Estimates for ideal, clean interfaces

## cubic RuTe2 (111)/tetragonal BaTe3 (100) interface
ML-r2SCAN+rVV10 results
work of separation: 1.04 J/m²

## hexagonal Zn (0001)/tetragonal SnF4 (001) interface
ML-r2SCAN+rVV10 results
remark: this method failed a lab check: work of separation
work of separation: 0.43 J/m²

## Fd-3m ZnGa2O4(100) on Pnnm OsP2(101)
ML-r2SCAN+rVV10 results
work of separation: 2.27 J/m²

## rhombohedral NaTmS2 (10-14)/rhombohedral BiI3 (01-12) interface
ML-r2SCAN+rVV10 results
work of separation: 0.41 J/m²

## hexagonal Hf (10-11)/orthorhombic Mg2PN3 (100) interface
ML-r2SCAN+rVV10 results
remark: this method failed a lab check: work of separation
work of separation: 1.93 J/m²

## tetragonal Mo2N (001)/orthorhombic KAs (001) interface
ML-r2SCAN+rVV10 results
remark: this method failed a lab check: work of separation
work of separation: 0.53 J/m²

## orthorhombic Sc2S3 (001)/tetragonal ZnGeP2 (110) interface
ML-r2SCAN+rVV10 results
work of separation: 1.2 J/m²

## hexagonal Ti2AlN (0001)/cubic Cs (110) interface
ML-r2SCAN+rVV10 results
work of separation: 0.81 J/m²

## orthorhombic CuSe2 (001)/cubic Cr (110) interface
ML-r2SCAN+rVV10 results
work of separation: 3.11 J/m²

## Fm-3m K2S(111) on P-3m1 CaMg2As2(10-11)
ML-r2SCAN+rVV10 results
work of separation: 0.39 J/m²

## Sr (001) bonded to Al2O3 (100) (β-gallia structure)
ML-r2SCAN+rVV10 results
remark: this method failed a lab check: a work of adhesion's change between two substrates
work of separation: 0.42 J/m²

## cubic Au (100)/orthorhombic Bi2SiO5 (100) interface
ML-r2SCAN+rVV10 results
remark: this method failed a lab check: work of separation
work of separation: 0.95 J/m²

## hexagonal Zr (10-10)/cubic ScB12 (100) interface
ML-r2SCAN+rVV10 results
work of separation: 5.25 J/m²

## tetragonal TaMoN (001)/rhombohedral NiS (11-20) interface
ML-r2SCAN+rVV10 results
work of separation: 1.7 J/m²

## Im-3m W(110) on C2 Ni5Ge3(110)
ML-r2SCAN+rVV10 results
work of separation: 4.28 J/m²

## tetragonal Ti5Se4 (110)/hexagonal HfB2 (11-20) interface
ML-r2SCAN+rVV10 results
work of separation: 2.12 J/m²

## tetragonal MoO2 (001)/tetragonal ZnGeAs2 (100) interface
ML-r2SCAN+rVV10 results
remark: this method failed a lab check: work of separation
work of separation: 0.89 J/m²

## cubic Ca3BiN (100)/cubic BAs (110) interface
ML-r2SCAN+rVV10 results
work of separation: 1.64 J/m²

## Immm Li2PdO2(001) on Cmce LaOS(110)
ML-r2SCAN+rVV10 results
work of separation: 1.03 J/m²

## cubic AlAs (111)B/orthorhombic RuAl2 (001) interface
ML-r2SCAN+rVV10 results
work of separation: 1.93 J/m²

## orthorhombic TiB (210)/rhombohedral RbNdSe2 (10-14) interface
ML-r2SCAN+rVV10 results
remark: this method failed a lab check: work of separation
work of separation: 1.24 J/m²

## hexagonal Ru2B3 (10-12)/rhombohedral CaCN2 (01-12) interface
ML-r2SCAN+rVV10 results
remark: this method failed a lab check: work of separation
work of separation: 1.04 J/m²

## orthorhombic ZnO2H2 (101)/rhombohedral Al2O3 (01-12) interface
ML-r2SCAN+rVV10 results
work of separation: 1.45 J/m²

## rhombohedral PtCoO2 (0001)/orthorhombic YSi (111) interface
ML-r2SCAN+rVV10 results
work of separation: 5.1 J/m²